Task: estimate the ML-r2SCAN result for orthorhombic AlGe$_{4}$ (space group Pmm2).
Answer: estimated bandgap 0.00 eV

Q: What does ML-r2SCAN give for Tc$_{3}$Ru/amorphous zirconia, with 7 O/nm² at the interface (remark: a learned potential made the glass)?
A: The unrelaxed work of separation is 2.60 J m⁻².

Task: estimate the ML-r2SCAN result for rhombohedral NiRu$_{2}$N$_{2}$ (space group R$\bar{3}$c).
Answer: G 127 GPa

Task: estimate the ML-r²SCAN+rVV10 result for tetragonal SnHBr (space group P4/nmm) (T/K = 300).
Answer: lattice thermal conductivity without isotope scattering 1.33 W/mK